These calculated values have been blurred a little, so none is exact

{"compound": "Al2O3", "space_group": "C2/m", "system": "P migration by the interstitial mechanism, θ-phase, charge -1", "method": "approximate HSE06", "remark": "The lowest form's or the saddle's largest moves, in the smaller cell and then in HSE06, add up to over 0.8 Å, so HSE06's value is less sure", "diffusion barrier (along [0 1 0]) [eV]": 0.44}